{"formula": "Nb3Ge(111) (Pm-3n) on SrH2(001) (Pnma)", "xc": "ML-r²SCAN+rVV10", "remark": "this method failed a lab check", "work of interfacial separation [J m-2]": 1.76}
{"formula": "ZrSi2 on Ge(111)", "xc": "ML-r²SCAN", "areal energy density of the interface [J m-2]": 0.55}
{"formula": "Bi in Pt at 400 K", "xc": "ML-r²SCAN", "Gibbs energy of GB segregation [eV]": -0.76}
{"formula": "Ca0.5Pb0.5Zr0.75Hf0.25O3/NaSbO3 heterojunction, strained to Sr0.5Pb0.5TiO3 (001)", "xc": "an ML model of a dielectric-dependent hybrid with spin–orbit coupling", "remark": "this method failed a lab check", "band offset CBM(NaSbO3) − CBM(Ca0.5Pb0.5Zr0.75Hf0.25O3) [eV]": -2.92}
{"formula": "AlSb/In0.0625Al0.9375As0.5625Sb0.4375 on GaSb(110)", "xc": "ML-HSE06 with spin–orbit coupling", "remark": "this method failed a lab check", "band offset CBM(In0.0625Al0.9375As0.5625Sb0.4375) − CBM(AlSb) [eV]": -0.27}
{"formula": "rhombohedral ordered Mg0.25Zn0.75S", "sg": "R-3", "case": "fluorine-for-sulfur substitution (FS)", "xc": "ML-HSE06", "remark": "further charges may be stable", "(0/-) thermodynamic transition level above the valence band edge [eV]": 2.92}
{"formula": "La2IrInC", "sg": "P4/mmm", "case": "neutral C vacancy, C-rich", "xc": "ML-PBEsol", "formation energy E_f [eV]": 1.17}
{"formula": "trigonal V2Rh5Ni2Al3(11-21) surface", "sg": "P-3m1", "xc": "ML-r²SCAN", "surface energy σ [J m-2]": 2.25}
{"formula": "Cs3ZnSiTe3As3", "sg": "C2/m", "case": "at 300 K", "xc": "ML-r²SCAN+rVV10", "isotopically pure lattice thermal conductivity [W/mK]": 0.37}
{"formula": "Al2O3(100) (C2/m) on a BeS(100) (F-43m) substrate, lattice match 2", "xc": "ML-r²SCAN+rVV10 with HSE06 band edges", "band offset VBM(Al2O3) − VBM(BeS) [eV]": -2.84}
{"formula": "bilayer Ta2CuF12", "xc": "ML-r²SCAN+rVV10", "remark": "this method failed a lab check", "interlayer separation energy [J m-2]": 0.287}
{"formula": "monoclinic BiAuW2O8", "sg": "C2/m", "xc": "ML-HSE06", "predicted band gap Eg [eV]": 3.26}